Estimates for ideal, clean interfaces

formula	functional	remark	ideal work of separation (W_sep) [J m-2]
cubic Au (100)/tetragonal CuMnAs (001)	ML-estimated r²SCAN+rVV10	-	3.06
cubic Ir (110)/orthorhombic Bi2Al4O9 (100)	ML-estimated r²SCAN+rVV10	this method failed a lab check: work of separation	0.75